ML estimates for real and hypothetical materials (not calculations)

When amorphous Ge46Te46Se8 is calculated with ML-DFT-HSE06 (remark: a learned potential made the glass), the predicted energy gap excluding band tails is 1.3 eV.